Estimated by a model fitted to DFT

compound; method; remark; work of separation W_sep [J/m²]
F-43m AlSb(110)/P-43m Cu₃TaTe₄(110) stack; ML-predicted r2SCAN+rVV10; -; 0.7
R-3m B13C2(01-12) on I-42d MgGeP2(100); ML-predicted r2SCAN+rVV10; this method failed a lab check: work of separation; 2.5
Im-3m W(100)/Pa-3 MgSe₂(110) stack; ML-predicted r2SCAN+rVV10; this method failed a lab check: work of separation; 3.1
R-3m HgIn(01-12)/I4/mmm MoSi₂(001) stack; ML-predicted r2SCAN+rVV10; -; 1.5
P6₃/mmc Co(0001)/P6₃/m LaBr₃(10-10) stack; ML-predicted r2SCAN+rVV10; this method failed a lab check: work of separation; 0.5
R-3m Ti₈C₅(0001)/R-3 MgPSe₃(0001) stack; ML-predicted r2SCAN+rVV10; this method failed a lab check: work of separation; 3.6
P6₃/mmc Os(0001)/I4/mmm Na₄OI₂(001) stack; ML-predicted r2SCAN+rVV10; this method failed a lab check: work of separation; 0.5
Cmcm Hf₃AlN(021)/P6/mmm SrPd₅(10-10) stack; ML-predicted r2SCAN+rVV10; -; 4.9